Compound, Space group, Theory, Phonon-limited resistivity at 300 K [μΩ cm]
Zr2CuAl, P4/nmm, ML-r2SCAN, 45